Rough figures, taken from calculations and perturbed at random

Task: estimate the approximate HSE06 result for a C–Si defect pair (C_{O}–Si_{Hf}) in m-HfO2.
Answer: ε(-2/+2) − E_v 3.42 eV